# Output of a DFT surrogate for possibly hypothetical materials

According to ML-r2SCAN+U, a neutral missing Cr atom in BaCa₃Cr₂Si₄O₁₅ (P1) (Cr-rich conditions) has a defect formation energy of 7.92 eV.
At the ML-RPBE level, the (101) surface of AgCuSe2 (C2/m) shows an adsorption energy of H by RPBE of 0.17 eV.
At the ML-r2SCAN level, an isolated Si solute atom in molybdenum (Mo) (Im3̄m) shows a heat of solution from its element of -0.54 eV.
According to ML-r2SCAN+rVV10, the (110) surface of Ga₃SnAs (Pm3̄m) has a surface energy of 0.49 J/m².
According to ML-r2SCAN, a neutral missing Co atom in Co₃Ga₂Sn₂ (Immm) (Co-rich conditions) has a defect formation energy of 0.04 eV.
At the ML-r2SCAN+rVV10 level, RuO₂(110)/single-layer WSi₂N₄ shows a unrelaxed work of separation of 0.41 J/m².
According to ML-r2SCAN+rVV10 with HSE06 band edges, rock-salt HoS(100)/tetragonal Bi₂O₂Te(112) (remark: this method failed a lab check; 4f levels left out) has an electron barrier of -0.64 eV.
At the ML-r2SCAN+rVV10 with HSE06 band edges level, HfN(100)/single-layer GaS (remark: this method failed a lab check) shows an electron barrier of 0.57 eV.